crystalline NbTaC₂ on top of a-HfO₂ by ML-r2SCAN meta-GGA (remark: a learned potential made the glass) -> unrelaxed work of adhesion 1.80 J/m2
Hf(0001) contact to PdSe₂ monolayer by ML-r²SCAN+rVV10 with HSE06 band edges (remark: this method failed a lab check) -> electron barrier height 1.20 eV
Pt3TiC4 (space group Cmmm), (201) surface by ML-RPBE -> hydrogen adsorption energy calculated with the RPBE functional -0.47 eV
Sc₁₀V₄O₂₅ (space group I4̄) by ML-r2SCAN meta-GGA -> static relative permittivity 29.9
Pt (space group I41/amd), dilute Al solute by ML-r2SCAN meta-GGA -> solution energy relative to the elemental solute -2.94 eV
Fm-3m TaN(100) on R-3m RbTbS2(11-20), fit 2 by ML-r²SCAN+rVV10 (remark: this method failed a lab check) -> work per unit area to separate the interface into two free surfaces 0.87 J/m2
Zr₃SiO₈ (space group I4̄2m), Hᵢ center by an ML model of the study of a defect (r²SCAN, against HSE06's band edges) (remark: further charges may be stable) -> defect formation energy at mid-gap under the most favorable growth conditions 1.09 eV
Pd(111) contact to ZrS₃ monolayer by ML-r²SCAN+rVV10 -> rigid work of separation 1.81 J/m2
amorphous Co₆₉Fe₇P₂₄ by ML-r2SCAN meta-GGA (remark: a learned potential made the glass; the modulus is about 15% above a fully relaxed glass's) -> modulus of elasticity 168 GPa
hexagonal ScAl₃C₃(101̄2)/monoclinic Ga₂O₃(100) heterojunction by ML-r²SCAN+rVV10 with HSE06 band edges -> VBO (ScAl₃C₃ relative to Ga₂O₃) 3.83 eV
Bi₃Al₅O₁₂ (space group Ia3̄d), Ge_O center by ML-HSE06 hybrid DFT (remark: further charges may be stable) -> donor level (0/+) above Ev 2.26 eV
Cr₃Ir on top of a-SiO₂ by ML-r2SCAN meta-GGA (remark: a learned potential made the glass) -> unrelaxed work of adhesion 1.39 J/m2